Neural-network predictions for known or invented materials:

| Crystal | Space group | System | Functional | Remark | Result |
|---|---|---|---|---|---|
| K5Si2Se5 | P-1 | (001) surface | ML-r²SCAN+rVV10 | - | E_vac − E_VBM 3.5 eV |
| Ca1 O4 Ra1 Si1 | Pnma | - | ML-r²SCAN+D4 | - | G 42 GPa |
| Ba2 F8 Sc1 | C2/m | - | ML-DFT (r2SCAN) | - | m_e* 14 m_0 |
| HfPb3O8 | Immm | - | ML-r²SCAN, quasi-harmonic to first order | - | r²SCAN orientation-averaged coefficient of linear thermal expansion at room temperature 4 ppm/K |
| InP0.8125Sb0.1875/AlAs0.0625Sb0.9375 on GaSb(001) | - | - | ML-HSE06+SOC | this method failed a lab check | valence band step from the second layer to the first layer -0.2 eV |
| H3 Li1 S2 | C2/m | - | ML-DFT (r2SCAN) | - | estimated electronic band gap 4.4 eV |
| Ge0.85Ca0.15O1.715N0.09 glass | - | - | ML-r²SCAN with HSE06's shift | a learned potential made the glass; this method failed a lab check | estimated Tauc bandgap E_g 4.3 eV |
| Au2S | Pn-3m | - | ML-DFT (r2SCAN) | without LO-TO splitting | ω_max(Γ) 416 cm-1 |
| Ba6 O12 Rh1 Si3(001) | P2_1/c | - | ML-DFT (r2SCAN) | - | surface energy per unit area 0.7 J/m2 |
| amorphous Ti46Nb33Zr21 oxide | - | - | ML-r²SCAN+rVV10 | a learned potential made the glass | density (d) 4.5 g/cm3 |
| Cs2 Pb1 S4 U1 | P2_1/c | - | ML-r²SCAN+rVV10 | - | bulk modulus B 33 GPa |
| LaNi3/c-BN (110) contact | - | - | ML-DFT (r2SCAN) | - | interface energy E_int 2.9 J/m2 |
| CaHfO3 | Cmcm | (031) surface, from the bulk band edges | ML-hybrid DFT (HSE06) | - | E_vac − E_VBM 6.9 eV |
| Tl(0001) on Mg2SiO4(100) (olivine structure) | - | - | ML-r²SCAN+rVV10 with HSE06 band edges | - | n-type Schottky barrier 3.2 eV |
| amorphous In68Sb20Al12 oxide | - | - | ML-r²SCAN+rVV10 | a learned potential made the glass | density (d) 6.4 g/cm3 |
| Si29Sb11Se60 glass | - | - | ML-r²SCAN+D3 | a learned potential made the glass | estimated bandgap energy with band tails omitted 2.1 eV |